Predictions of a model fitted to DFT for materials that may not exist (not calculations).

ML-r²SCAN gives Mg3FeAlN4 (P6_3mc) a cohesive energy of 4.49 eV/atom.